Estimates from a network trained on simulations for possibly hypothetical materials.

HgGeCa (P6_3/mmc)
functional: ML-r2SCAN+rVV10
remark: without LO-TO splitting
highest optical phonon frequency at Γ: 212 cm^-1